Machine-learning estimates for real and hypothetical materials (not simulated directly):

Compound  Space group  Theory  Surface energy [J/m2]
Nb1 Ru2 Zn1 (211) surface  P4/mmm  ML-r²SCAN  2.57
Ba1 Bi2 Co1 O4 S1 (11-20) surface  R3c  ML-r²SCAN  0.48